Rough figures, taken from calculations and perturbed at random

| formula | space group | system | functional | remark | result |
|---|---|---|---|---|---|
| θ-Al2O3 | - | magnesium–silicon complex (Mg_Al–Si_Al) | approximate HSE06 hybrid DFT | - | (0/-2) CTL above the VBM 6.26 eV |
| zircon-type HfSiO4 | - | silicon-on-hafnium antisite (Si_Hf) | approximate HSE06 hybrid DFT | the host may rearrange around Si_Hf(+2) | (+2/+1) CTL above the VBM 0.59 eV |
| monoclinic ZrO2 | - | germanium–germanium complex (Ge_Zr–Ge_Zr) | approximate HSE06 hybrid DFT | - | (+1/0) CTL above the VBM 0.54 eV |
| C | No. 227 | boron–beryllium complex (B_C–Be_C) | approximate HSE06 hybrid DFT | - | (0/-1) CTL above the VBM 0.8 eV |
| monoclinic HfO2 | No. 14 | calcium–niobium complex (Ca_Hf–Nb_Hf) | approximate HSE06 hybrid DFT | the host may rearrange around Ca_Hf–Nb_Hf(+1) | (+1/-1) CTL above the VBM 1.27 eV |
| HfZrO4 | Pc | Ga on Hf's site next to Y on Hf's site, an ordered alloy | approximate HSE06 hybrid DFT | some electrons of Ga_Hf–Y_Hf(-4) may be the host's own; the host may rearrange around Ga_Hf–Y_Hf(-4) | (-2/-4) CTL above the VBM 5.17 eV |
| rutile SnO2 | No. 136 | tantalum–vacancy complex (Ta_Sn–V_O) | approximate HSE06 hybrid DFT | - | (+3/+1) CTL above the VBM 2.25 eV |
| bixbyite In2O3 | - | aluminum–nitrogen complex (Al_In–N_O) | approximate HSE06 hybrid DFT | - | (+1/0) CTL above the VBM 2.6 eV |